Estimates for ideal, clean interfaces

{"formula": "rhombohedral Bi2Te3(0001) covered by orthorhombic ZrSi(010)", "xc": "surrogate r2SCAN+rVV10", "remark": "this method failed a lab check: work of separation", "work of separation [J/m²]": 0.6}
{"formula": "L12 ScRh3(111) covered by tetragonal MoO2(101)", "xc": "surrogate r2SCAN+rVV10", "work of separation [J/m²]": 3.1}
{"formula": "rhombohedral SbI3(01-12) covered by body-centered cubic W(110)", "xc": "surrogate r2SCAN+rVV10", "remark": "this method failed a lab check: work of separation", "work of separation [J/m²]": 2}
{"formula": "Cmcm ScGe(010) on Fd-3m Ge(110)", "xc": "surrogate r2SCAN+rVV10", "remark": "this method failed a lab check: work of separation", "work of separation [J/m²]": 1.9}
{"formula": "rhombohedral Ga2O3(0001) covered by trigonal SiTe2(0001)", "xc": "surrogate r2SCAN+rVV10", "remark": "this method failed a lab check: work of separation", "work of separation [J/m²]": 0.4}
{"formula": "cubic Rb2PtCl6(100) covered by ferroelectric orthorhombic HfO2(100)", "xc": "surrogate r2SCAN+rVV10", "work of separation [J/m²]": 0.3}
{"formula": "face-centered cubic Rh(111) covered by tetragonal Ti5Se4(110)", "xc": "surrogate r2SCAN+rVV10", "work of separation [J/m²]": 2.6}
{"formula": "P63/mmc Cd(10-10) on F-43m SiC(110)", "xc": "surrogate r2SCAN+rVV10", "remark": "this method failed a lab check: work of separation", "work of separation [J/m²]": 1.8}
{"formula": "cubic Cu3NbS4(110) covered by tetragonal TiAl3(112)", "xc": "surrogate r2SCAN+rVV10", "remark": "this method failed a lab check: work of separation", "work of separation [J/m²]": 1.3}
{"formula": "LaAlO3(10−14)/CoAl(110) interface", "xc": "surrogate r2SCAN+rVV10", "remark": "this method failed a lab check: a work of adhesion's change between two substrates", "work of separation [J/m²]": 1.4}
{"formula": "B-ended Ta2B(001)/Fe(110) interface", "xc": "surrogate r2SCAN+rVV10", "remark": "this method has passed no lab check, and failed one on pairs that react", "work of separation [J/m²]": 4.9}
{"formula": "CoAl(110) on Ta-ended TaN(0001) (tungsten carbide structure)", "xc": "surrogate r2SCAN+rVV10", "remark": "this method has passed no lab check, and failed one on pairs that react", "work of separation [J/m²]": 5.1}
{"formula": "cubic Mg2Sn(110) covered by tetragonal CuInSe2(110)", "xc": "surrogate r2SCAN+rVV10", "work of separation [J/m²]": 0.8}
{"formula": "Im-3m Nb(110) on Pm-3m NdZn(100)", "xc": "surrogate r2SCAN+rVV10", "work of separation [J/m²]": 2.9}
{"formula": "MoN(0001)/V(110) interface", "xc": "surrogate r2SCAN+rVV10", "remark": "this method has passed no lab check, and failed one on pairs that react", "work of separation [J/m²]": 6.2}
{"formula": "cotunnite-type BaH2(001) covered by tetragonal SnO2(110)", "xc": "surrogate r2SCAN+rVV10", "work of separation [J/m²]": 1.5}
{"formula": "orthorhombic PbO(100) covered by hexagonal Cr2AlC(0001)", "xc": "surrogate r2SCAN+rVV10", "remark": "this method failed a lab check: work of separation", "work of separation [J/m²]": 1.1}
{"formula": "I41/amd BaCu2O2(100) on F-43m CdS(110)", "xc": "surrogate r2SCAN+rVV10", "work of separation [J/m²]": 0.8}
{"formula": "LaB6(111)/W(110) interface", "xc": "surrogate r2SCAN+rVV10", "remark": "this method has passed no lab check, and failed one on pairs that react", "work of separation [J/m²]": 3.4}
{"formula": "tetragonal TiAl(001) covered by face-centered cubic Ac(100)", "xc": "surrogate r2SCAN+rVV10", "work of separation [J/m²]": 2.3}
{"formula": "monoclinic Ta2O5(110) covered by face-centered cubic Rh(110)", "xc": "surrogate r2SCAN+rVV10", "remark": "this method failed a lab check: work of separation", "work of separation [J/m²]": 1.6}
{"formula": "wurtzite-stannite Cu2HgSiS4(110) covered by orthorhombic AlGaN2(110) [wurtzite (10-10)]", "xc": "surrogate r2SCAN+rVV10", "work of separation [J/m²]": 0.9}
{"formula": "I4/mmm Pt2Si(112) on Pm-3m VTc(110)", "xc": "surrogate r2SCAN+rVV10", "work of separation [J/m²]": 4.1}
{"formula": "hexagonal NbN(10-12) covered by orthorhombic Hf3AlN(021)", "xc": "surrogate r2SCAN+rVV10", "work of separation [J/m²]": 4.3}
{"formula": "L12 NbRh3(100) covered by tetragonal Hf3Ge(100)", "xc": "surrogate r2SCAN+rVV10", "work of separation [J/m²]": 5}
{"formula": "hexagonal AlB2(0001) covered by hexagonal MgB2(0001)", "xc": "surrogate r2SCAN+rVV10", "work of separation [J/m²]": 5.1}
{"formula": "V2O5(001)/CuPd(110) interface", "xc": "surrogate r2SCAN+rVV10", "remark": "this method failed a lab check: a work of adhesion's change between two substrates", "work of separation [J/m²]": 0.9}
{"formula": "face-centered cubic Au(100) covered by tetragonal YB4(100)", "xc": "surrogate r2SCAN+rVV10", "work of separation [J/m²]": 2.8}
{"formula": "Pm-3m SrHg(100) on P63/mmc Nb4AlC3(0001)", "xc": "surrogate r2SCAN+rVV10", "work of separation [J/m²]": 2.5}
{"formula": "tetragonal CoPt(100) covered by hexagonal Co(10-10)", "xc": "surrogate r2SCAN+rVV10", "work of separation [J/m²]": 3.8}
{"formula": "P-4m2 AlGaAs2(100) [zincblende (110)] on R-3 CaSnF6(01-12)", "xc": "surrogate r2SCAN+rVV10", "work of separation [J/m²]": 0.8}